These calculated values have been blurred a little, so none is exact

[approximate HSE06] silicon, 1NN complex of substitutional Sb on the Si site with a single Sn atom replacing Si: energy gain upon Sb_Si(+1) + Sn_Si(0) → Sb_Si–Sn_Si(+1) = 0.24 eV